# Estimates from a network trained on simulations (not simulated directly)

ML-r²SCAN run on Mg1 Rh3 Sc4 in P4/mmm, #123 finished: density of states at the Fermi level = 0.553 per eV per atom